Estimated by a model fitted to DFT

At the ML-HSE06 level, K on Si's site next to interstitial Fe in β-Si3N4 (P63/m) shows a binding energy of the complex for (K_Si-Fe_i) (q = 0) formed from K_Si (q = -1) + Fe_i (q = +1) (energy released on pairing) of 2.6 eV.

At the ML-estimated HSE06 level, Ga on Al's site next to N on O's site in alpha-Al2O3 (R-3c) shows a binding energy of the complex for (Ga_Al-N_O) (q = +4) formed from Ga_Al (q = 0) + N_O (q = +4) (energy released on pairing) of 0.16 eV.

At the ML-HSE06 level, Fe on Hf's site next to Si on Hf's site in monoclinic HfO2 (P21/c) shows a binding energy of the complex for (Fe_Hf-Si_Hf) (q = +2) formed from Fe_Hf (q = +1) + Si_Hf (q = +1) (energy released on pairing) of 0.17 eV.

At the estimated HSE06 level, a beryllium–carbon defect pair (Be_In–C_P) in zinc blende indium phosphide shows a binding energy of the complex for (Be_In-C_P) (q = +2) formed from Be_In (q = -1) + C_P (q = -1) + 4 h⁺ (energy released on pairing) of 0.4 eV.

At the estimated HSE06 level, an yttrium–gallium defect pair (Y_Ga–Ga_i) in wurtzite gallium nitride (P63mc) shows a binding energy of the complex for (Y_Ga-Ga_i) (q = -1) formed from Y_Ga (q = 0) + Ga_i (q = +1) + 2 e⁻ (energy released on pairing) of 0.54 eV.

According to ML-predicted HSE06, a tellurium–manganese defect pair (Te_Si–Mn_i) in c-silicon has a binding energy of the complex for (Te_Si-Mn_i) (q = +1) formed from Te_Si (q = +1) + Mn_i (q = 0) (energy released on pairing) of 0.92 eV.

According to ML-HSE06, Se on O's site next to interstitial C in α-quartz SiO2 (P3221) has a binding energy of the complex for neutral pair from neutral constituents (energy released on pairing) of 1.06 eV.

At the estimated HSE06 level, a lanthanum–zinc defect pair (La_In–Zn_Ga) in monoclinic InGaZnO4 (IGZO) (P2/m) (an ordered alloy) shows a binding energy of the complex for EF at the VBM (energy released on pairing) of 0.13 eV.

According to ML-predicted HSE06, a germanium–iodine defect pair (Ge_Ga–I_O) in β-gallium oxide has a binding energy of the complex for (Ge_Ga-I_O) (q = +4) formed from Ge_Ga (q = +1) + I_O (q = +3) (energy released on pairing) of -1.36 eV.

At the surrogate HSE06 level, a titanium–chromium defect pair (Ti_Hf–Cr_i) in monoclinic HfZrO4 (HZO) (Pc) (an ordered alloy) shows a binding energy of the complex for (Ti_Hf-Cr_i) (q = +1) formed from Ti_Hf (q = 0) + Cr_i (q = +1) (energy released on pairing) of 0.57 eV.

At the ML-predicted HSE06 level, a magnesium–chlorine defect pair (Mg_Zn–Cl_i) in wurtzite zinc oxide (P63mc) shows a binding energy of the complex for (Mg_Zn-Cl_i) (q = +1) formed from Mg_Zn (q = 0) + Cl_i (q = +1) (energy released on pairing) of 0.13 eV.

At the surrogate HSE06 level, a calcium–silicon defect pair (Ca_Ga–Si_Ga) in zinc blende gallium arsenide (F-43m) shows a binding energy of the complex for (Ca_Ga-Si_Ga) (q = 0) formed from Ca_Ga (q = -1) + Si_Ga (q = +1) (energy released on pairing) of 0.38 eV.